Properties predicted by machine learning for real and hypothetical materials (not simulated directly).

* monoclinic AlPO<sub>4</sub> [C2/m], interstitial aluminum (Al<sub>i</sub>): ML-r²SCAN with HSE06 band edges (remark: further charges may be stable) (+/0) CTL above the VBM 5.93 eV
* antifluorite Be<sub>2</sub>C, substitutional aluminum on the carbon site (Al<sub>C</sub>): ML-HSE06 (remark: further charges may be stable) (+/0) CTL above the VBM 0.98 eV
* RbPt2S3 [R-3m], interstitial H: ML-DD-RSH-CAM (remark: further charges may be stable) (+/0) CTL above the VBM 1.23 eV
* orthorhombic CaSnO<sub>3</sub>, substitutional chlorine on the oxygen site (Cl<sub>O</sub>): ML-r²SCAN with HSE06 band edges (remark: further charges may be stable) (+/0) CTL above the VBM 4.17 eV
* orthorhombic Mg<sub>2</sub>SiO<sub>4</sub> [Pnma], substitutional iron on the magnesium site (Fe<sub>Mg</sub>): ML-r²SCAN with HSE06 band edges (remark: further charges may be stable) (+/0) CTL above the VBM 3.20 eV
* BaSm2PtO5 [P4/mbm], F on O's site: ML-r²SCAN with HSE06 band edges (remark: further charges may be stable; 4f levels left out) (+/0) CTL above the VBM 2.90 eV
* Ag2CeO6Te [R-3], Nb_Te defect: ML-DD-RSH-CAM (remark: further charges may be stable) (+/0) CTL above the VBM 1.00 eV
* BiCuW2O8 [P-1], Fe on Cu's site: ML-HSE06 (remark: further charges may be stable) (+/0) CTL above the VBM 1.66 eV
* tetragonal Zn<sub>2</sub>SnSiP<sub>4</sub> [I-4], substitutional rhodium on the zinc site (Rh<sub>Zn</sub>): ML-r²SCAN with HSE06 band edges (remark: further charges may be stable) (+/0) CTL above the VBM 0.59 eV
* monoclinic Zn<sub>4</sub>(P<sub>2</sub>S<sub>6</sub>)<sub>3</sub> [C2/m], substitutional lithium on the sulfur site (Li<sub>S</sub>): ML-HSE06 (remark: further charges may be stable) (+/0) CTL above the VBM 1.44 eV
* rhombohedral NaUN<sub>2</sub> [R-3m], substitutional manganese on the uranium site (Mn<sub>U</sub>): ML-r²SCAN with HSE06 band edges (remark: further charges may be stable) (+/0) CTL above the VBM 0.78 eV
* monoclinic RbAg<sub>3</sub>S<sub>2</sub> [C2/m], substitutional ytterbium on the silver site (Yb<sub>Ag</sub>): ML-HSE06 (remark: further charges may be stable) (+/0) CTL above the VBM 1.11 eV
* trigonal CaTa<sub>2</sub>O<sub>6</sub> [P-31m], calcium-on-tantalum antisite defect (Ca<sub>Ta</sub>): ML-DD-RSH-CAM (remark: further charges may be stable) (+/0) CTL above the VBM 2.23 eV
* orthorhombic HgZn<sub>3</sub>Se<sub>4</sub> [Pmn2<sub>1</sub>], selenium-on-zinc antisite defect (Se<sub>Zn</sub>): ML-HSE06 (remark: further charges may be stable) (+/0) CTL above the VBM 0.45 eV
* rhombohedral Tb<sub>3</sub>ScO<sub>6</sub> [R-3], substitutional chlorine on the oxygen site (Cl<sub>O</sub>): ML-r²SCAN with HSE06 band edges (remark: further charges may be stable; 4f levels left out) (+/0) CTL above the VBM 5.08 eV
* Nb2NiRuSn2 [I-42d], interstitial H: ML-HSE06 (remark: further charges may be stable) (+/0) CTL above the VBM 0.55 eV
* ZrMo2O8 [C2/m], interstitial H: ML-r²SCAN+rVV10 with HSE06 band edges (remark: further charges may be stable) (+/0) CTL above the VBM 3.49 eV
* orthorhombic CaC<sub>2</sub>O<sub>4</sub> [Pmna], substitutional nitrogen on the oxygen site (N<sub>O</sub>): ML-HSE06 (remark: further charges may be stable) (+/0) CTL above the VBM 2.53 eV
* triclinic Ta<sub>2</sub>MoO<sub>8</sub> [P1], molybdenum-on-tantalum antisite defect (Mo<sub>Ta</sub>): ML-DD-RSH-CAM (remark: further charges may be stable) (+/0) CTL above the VBM 2.99 eV
* orthorhombic Cs<sub>2</sub>MgBeAs<sub>2</sub> [Ibam], substitutional aluminum on the beryllium site (Al<sub>Be</sub>): ML-r²SCAN with HSE06 band edges (remark: further charges may be stable) (+/0) CTL above the VBM 1.64 eV
* monoclinic HgTeSe<sub>2</sub> [C2/m], substitutional iodine on the tellurium site (I<sub>Te</sub>): ML-r²SCAN+rVV10 with HSE06 band edges (remark: further charges may be stable) (+/0) CTL above the VBM 0.65 eV
* cubic MgSc<sub>2</sub>Se<sub>4</sub> [Fd-3m], scandium-on-magnesium antisite defect (Sc<sub>Mg</sub>): ML-r²SCAN with HSE06 band edges (remark: further charges may be stable) (+/0) CTL above the VBM 1.99 eV
* monoclinic K<sub>11</sub>Bi<sub>5</sub>O<sub>11</sub> [Cm], oxygen-site vacancy (V<sub>O</sub>): ML-r²SCAN with HSE06 band edges (remark: further charges may be stable) (+/0) CTL above the VBM 0.50 eV
* AgLiO4Y2 [P-6m2], O_i defect: ML-HSE06 (remark: further charges may be stable) (+/0) CTL above the VBM 0.56 eV
* monoclinic Ba<sub>2</sub>CaAl<sub>2</sub>P<sub>4</sub> [C2/m], substitutional praseodymium on the barium site (Pr<sub>Ba</sub>): ML-r²SCAN+rVV10 with HSE06 band edges (remark: further charges may be stable; 4f levels left out) (+/0) CTL above the VBM 0.97 eV
* cubic Hg<sub>3</sub>BeTe<sub>4</sub> [P-43m], tellurium-on-mercury antisite defect (Te<sub>Hg</sub>): ML-DD-RSH-CAM (remark: further charges may be stable) (+/0) CTL above the VBM 0.28 eV
* SiS2 [Fdd2], Se on S's site: ML-HSE06 (remark: further charges may be stable) (+/0) CTL above the VBM 0.34 eV
* Sr3AlP3 [Pnma], Al on P's site: ML-r²SCAN with HSE06 band edges (remark: further charges may be stable) (+/0) CTL above the VBM 0.59 eV
* K7TaSe2S4 [P-31m], Cl on S's site: ML-r²SCAN with HSE06 band edges (remark: further charges may be stable) (+/0) CTL above the VBM 2.17 eV
* orthorhombic BaSnS<sub>3</sub> [Pnma], substitutional antimony on the tin site (Sb<sub>Sn</sub>): ML-r²SCAN+rVV10 with HSE06 band edges (remark: further charges may be stable) (+/0) CTL above the VBM 1.00 eV
* triclinic AgBi<sub>3</sub>O<sub>2</sub>(AsO<sub>4</sub>)<sub>2</sub> [P1], substitutional cadmium on the silver site (Cd<sub>Ag</sub>): ML-r²SCAN with HSE06 band edges (remark: further charges may be stable) (+/0) CTL above the VBM 2.79 eV
* BaSe [Fm-3m], F on Se's site: ML-DD-RSH-CAM (remark: further charges may be stable) (+/0) CTL above the VBM 3.33 eV